Estimates from a network trained on simulations for possibly hypothetical materials (not simulated directly)

Formula	Functional	Remark	φBn [eV]
I4/mmm Gd2BiO2(001) deposited on P-3m1 SrZn2As2(10-11)	ML-r2SCAN+rVV10 with HSE06 band edges	this method failed a lab check; 4f levels left out	0.4